These calculated values have been blurred a little, so none is exact

1. monoclinic HfO2 in P21/c, Nb on Hf's site next to Sc on Hf's site: approximate HSE06 binding energy (positive if they attract) (between neutral defects) 3.64 eV
2. monoclinic ZrO₂, (Nb_Zr–C_O) defect complex: approximate HSE06 binding energy (positive if they attract) (C_O(+2) + Nb_Zr(+1) → C_O–Nb_Zr(+3)) 0.76 eV